Estimates, from a fitted model

# ML-estimated average atomic volume [Å³/atom]; ML-estimated linear thermal expansion coefficient [10⁻⁶/K]
La0.1Y0.9Pd4 is 17.3 11.2
Tl2Mo12S17 is 19.0 13.8
MgH2V2F14 is 12.9 24.5
LiInGaPb [F-43m] is 22 23.6
NaFeSbO4F is 12.4 11.0
AlI2PbO2F3 is 18.6 19.6
H8C4SeS4O2 is 12.8 27.4
Sr3CrAu3 is 27 20.5
SnH11C6Cl3O2 is 12.2 27.5
MgCa1.96Zn0.04H4P2O10 is 9.7 13.1
PbC2S4O6F18 is 14.5 29.4
Ho3Ga2Ni6 is 15.8 12.9
Al4(As2S6)3 is 24 17.5
Sn0.16In0.84Sb2Te4 is 32 19.6
K2Fe3P4H4O12 is 12.8 15.8
RbP4AuO12 is 14.5 18.4
GdZn2N2Cl [Pnma] is 16.1 10.0
S3Co is 15.5 11.2
YTa6Sn6 [P6/mmm] is 21 8.5
ErCo3Si2 [P6/mmm] is 13.5 9.3
TlSbS3 is 26 17.3
Rb2AsBr3F2 is 29 38.9
LiSnB3Pt2S10 is 19.4 12.9
Nb9Ni11 is 13.9 9.3
Tb6H3SSe2 is 19.7 13.1
Li3H7Ru is 8.4 31.7
In1.94Al0.06O3 is 12.8 8.6
K3BaHP2O8 is 14.7 24.2
DyMo6S8 is 17.9 11.1
As2Se3SO2F12 [P-1] is 16.5 28.7
Na2BaMg2Si2 is 26 22.4
Ag7S4 is 19.0 21.4